yttrium palladium silver silicide YPdAgSi2 (I-4m2, tetragonal), (101) surface plane
functional: ML-r2SCAN
surface energy γ: 1.48 J m⁻²

La8B5Se(211) surface (I-4, tetragonal)
functional: ML-r2SCAN
surface energy γ: 0.74 J m⁻²